ML-r²SCAN predicts that a pair of Ni_Ru and Ru_Ni antisite defects in RuNi (Pm-3m, No. 221) (charge: 0) has a formation energy of a close antisite pair of 0.0 eV.
ML-r²SCAN gives a pair of Co_Si and Si_Co antisite defects in Zr$_{2}$CoSi$_{4}$ (Cmcm, No. 63) (charge: 0) a formation energy of a close antisite pair of 1.8 eV.
ML-r²SCAN gives a pair of Ca_Fe and Fe_Ca antisite defects in PFeCa$_{3}$ (Cmmm, No. 65) (charge: 0) a formation energy of a close antisite pair of 2.4 eV.
ML-r²SCAN predicts that a pair of Al_Cu and Cu_Al antisite defects in BaLaAl$_{4}$Cu$_{2}$Ni$_{3}$ (P4/nmm, No. 129) (charge: 0) has a formation energy of a close antisite pair of 0.5 eV.